Surrogate-model predictions (not simulated directly).

crystal; symmetry; case; theory; remark; result
Fe(110) on WO2(111) (tugarinovite structure); -; -; ML-r2SCAN+rVV10; this method failed a lab check; work of separation 2.52 J m-2
strontium radium fluoride Sr2RaF6; Immm, No. 71; -; ML-r²SCAN; -; effective mass of holes 4.9 m_0
scandium gallium bismuth telluride Sc12GaBi7Te4; R3m, No. 160; (11-20) surface; ML-r2SCAN+rVV10; -; electron work function 3.88 eV
potassium thallium mercury fluoride KTlHgF6; P312, No. 149; (10-11) surface, from the bulk band edges; ML-r2SCAN+U; -; IP 8.36 eV
Cu2Al2TeS3; C2, No. 5; nickel on the copper site (NiCu), optimal growth conditions for forming the defect; ML-r2SCAN with HSE06 band edges; further charges may be stable; energy of defect formation with the Fermi level at the gap centre 0.53 eV
non-crystalline (Al2O3)0.81(P2O5)0.19; -; -; ML-r2SCAN+rVV10; a learned potential made the glass; elastic modulus 126 GPa
non-crystalline (SiO2)0.742(B2O3)0.258; -; -; ML-r2SCAN with HSE06's shift; "a learned potential made the glass; this method failed a lab check"; predicted Eg (Tauc) 8.22 eV
a-SiO2/a-HfO2 interface with Ga–La oxide interlayer (cation ratio 50:50, total cation dose 10.9×10¹⁴ cm⁻²); -; -; ML-r²SCAN; "a learned potential made the glass; this method failed a lab check; the HfO2 is largely crystalline"; change in threshold voltage -0.357 V